Estimates only: a machine-learned model predicted what each named method would give, and no value below is a calculation or measurement. Some random noise has been added.

In this work, the interstitial trapping energy for the defect in Ge made by adding a single Mn interstitial to a single S4V defect (remark: all defects neutral) at the estimated HSE06 level is 2.03 eV.
Our estimated HSE06 estimate of the trapping energy (energy released when the neutral cluster binds one more neutral interstitial) for Na at an interstitial site added to a vacancy with two Ga on neighbouring lattice sites in Si is 2.2 eV.
For the complex formed when an extra H atom between lattice sites joins the dopant-decorated vacancy Sb4V in Ge (Fd-3m), the trapping energy (energy released when the neutral cluster binds one more neutral interstitial) at the estimated HSE06 level of theory is 1.4 eV.
Result for an extra Ru atom between lattice sites in the first coordination shell of Ru on a host lattice site in Si, estimated HSE06 level, neutral-pair binding energy: 1.8 eV.
We consider a complex of a substitutional Bi atom and Ca on the Si sublattice at nearest-neighbour separation in silicon, for which the estimated HSE06 pairing energy (isolated neutral defects minus neutral pair, positive if bound) is 1.8 eV.
At the estimated HSE06 level, the pair binding energy for the nearest-neighbour pair of substitutional Au and the S interstitial in Ge (remark: all defects neutral) is 0.65 eV.
The binding energy (drop in energy from two distant neutral defects to one neutral pair) for an extra Ru atom between lattice sites adjacent to Be at a site normally held by Ge in germanium, according to estimated HSE06, is about 1.7 eV.
Turning to Si (Fd-3m) containing an extra Cl atom between lattice sites and the Ga-on-Si substitution as nearest neighbours, the estimated HSE06 association energy (energy released on pairing, with all species neutral) amounts to 1.2 eV.
For the interstitial-to-cluster binding energy for the Co interstitial attached to a vacancy decorated with four Sb on adjacent substitutional sites in silicon (remark: all defects neutral), the estimated HSE06 value is 1.3 eV.
For the Bi3V cluster in Si (Fd-3m) after capturing interstitial Hf, the capture energy (drop in energy on adding one neutral interstitial to the neutral cluster) expected from estimated HSE06 is 1.4 eV.
The table lists the estimated HSE06 defect-pair binding energy (all species neutral, positive for attraction) for the first-neighbour pair formed by the Zn_i defect and Co at an interstitial site in Ge as 1.38 eV.
The pairwise binding energy for substitutional H on the Si site directly beside an interstitial Ta atom in silicon (remark: all defects neutral), according to estimated HSE06, is 2.78 eV.
Checked the estimated HSE06 trap binding energy (last interstitial only, all species neutral, positive if trapped) for a vacancy with two As on neighbouring lattice sites in germanium with interstitial Nb attached and got 2.9 eV.
Note that the estimated HSE06 binding energy (cost of moving the two defects far apart, all species neutral) for Be substituting for Si and an extra Ta atom between lattice sites in adjacent positions in the Si lattice is 1.82 eV.
For the binding energy (cost of moving the two defects far apart, all species neutral) for the 1NN complex of a single Zr interstitial with substitutional Bi on the Ge site in Ge, the estimated HSE06 value is 0.30 eV.
Estimated interstitial binding energy (relative to the existing neutral cluster and a distant neutral interstitial, positive if bound) for the defect in germanium made by adding the F_i defect to a single Si4V defect (estimated HSE06): about 2.0 eV.
The estimated HSE06 total cluster binding energy for a dopant-vacancy complex of composition Be3V in Si (Fd-3m) (remark: all defects neutral) is 4.74 eV.
The estimated HSE06 prediction for the neutral-pair binding energy (positive when the pair is more stable than its separate neutral parts) of a vacant Ge site directly beside a single Se atom replacing Si in SiGe, ordered as zinc blende (the real alloy is random) is 2.2 eV.
